{"formula": "LaSBr", "sg": "Pnma, no. 62", "xc": "ML-r²SCAN+rVV10", "ΔE(VB1–VB2) [eV]": 0.010}
{"formula": "CsBaSb", "sg": "P4/nmm, no. 129", "xc": "ML-HSE06+D3", "atomic volume [Å³ per atom]": 48.1}